Values estimated by a neural network for possibly hypothetical materials.

Sc3Co2NiSn3 in P-62m was studied in ML-DFT-r2SCAN, where its plasma frequency ω_p equals 2.36 eV.